compound & symmetry & system & functional & remark & result \\
\hline
Ga0.5625In0.4375As/Ga0.6875In0.3125P heterojunction (substrate: AlP(001)) & - & - & ML-HSE06 with spin–orbit coupling & this method failed a lab check & valence band offset ΔEv (positive if lower in In0.3125Ga0.6875P) 0.72 eV \\
LaYSi & P4/nmm & - & ML-r2SCAN & - & electron-phonon resistivity at 300 K 109 uOhm cm \\
Sr2Zr2VAgTe4O6 & P21 & - & ML-r2SCAN & - & shear modulus G 23.5 GPa \\
Ti4ZnSb2O12 & P21/m & - & ML-r2SCAN & - & isotope-pure κph at room temperature, averaged over directions (BTE, r2SCAN) 2.86 W m⁻¹ K⁻¹ \\
In0.6875Al0.3125As0.1875P0.8125/GaP heterojunction (substrate: InSb(001)) & - & - & ML-HSE06 with spin–orbit coupling & this method failed a lab check & valence band offset ΔEv (positive if lower in GaP) -0.36 eV \\
Ag3VTe3S & R3m & - & ML-r2SCAN and r2SCAN+rVV10 & - & ε(0) 8.5 \\
TiIr deposited on AlN(0001) & - & - & ML-r2SCAN with HSE06 band edges & this method failed a lab check & n-type Schottky barrier height 2.88 eV \\
TiSiSn14O32 & Cc & (20-1) face, from the bulk band edges & ML-HSE06 & - & VBM depth below vacuum 8.93 eV \\
Zn(0001) on TiO2-ended BaTiO3(001) (cubic perovskite structure) & - & - & ML-r2SCAN+rVV10 with HSE06 band edges & - & n-type Schottky barrier height -0.01 eV \\
KEuIrH6 & F-43m & Ir vacancy, growth conditions giving the lowest defect formation energy & ML-r2SCAN with HSE06 band edges & further charges may be stable & formation energy (EF = Eg/2) 2.18 eV \\
defect chalcopyrite ZnAl2Se4(100)/monoclinic SrBi2O4(100) interface & - & - & ML-r2SCAN+rVV10 with HSE06 band edges & - & valence band offset ΔEv (positive if lower in SrBi2O4) -1.77 eV \\
LiY2AgSe4 & P2/m & - & ML-HSE06 & - & predicted band-gap energy 2.05 eV \\
ordered Mg0.4Zn0.6Sc2S4 & P213 & - & ML-HSE06 & - & predicted band-gap energy 2.55 eV \\
cubic TiN(100) contact to chalcopyrite CuInTe2(001) & - & - & ML-r2SCAN+rVV10 with HSE06 band edges & this method failed a lab check & n-type Schottky barrier height 0.83 eV \\
LiBa2AlGe2 & Ibam & (010) face & an ML model of the study of adsorption in HSE06+D4 (starting from r2SCAN's structures) & - & energy change on hydrogen adsorption using the HSE06 hybrid functional with Grimme's D4 dispersion 0.12 eV \\
Ca7PbRu8Te8O48 & P1 & - & ML-HSE06 & - & predicted band-gap energy 1.85 eV \\
Ti3WIn2 & P4/mmm & - & ML-r2SCAN & - & plasma frequency 2.55 eV \\
GaN/In0.3125Al0.625Ga0.0625N on In0.0625Al0.9375N(0001) & - & - & ML-HSE06 with spin–orbit coupling & this method failed a lab check & conduction band offset ΔEc (positive if lower in GaN) -0.33 eV \\
Co2Lu5AlS2 & I4/mmm & - & ML-r2SCAN & - & bulk modulus K 83 GPa \\
Fe5Ir & Cmmm & (131) surface & ML-r2SCAN & - & E_surf 2.50 J/m² \\
Fr2Zn3SnF11 & P21/m & - & ML-r2SCAN & - & electron effective mass m* 3.1 mₑ \\
NiCdO2 & Pmma & O vacancy & an ML model of the study of a defect (r2SCAN, against HSE06's band edges) & further charges may be stable & defect formation energy for a midgap Fermi level, minimized over the allowed atomic chemical potentials 0.00 eV \\
As2SO6 homobilayer & - & - & ML-r2SCAN+rVV10 & this method failed a lab check & work of separation W_sep 0.315 J/m² \\
amorphous Si42Al31Ca27 oxynitride with 50% N & - & - & ML-r2SCAN with HSE06's shift & a learned potential made the glass; this method failed a lab check & predicted Tauc gap 4.77 eV \\